Estimated by a model fitted to DFT

ML-predicted r²SCAN+rVV10 gives P4/nmm CaHBr (001) covered by Fm3̄m Co₂MnSi (110) (remark: this method failed a lab check: work of separation) a separation work of 0.3 J/m2.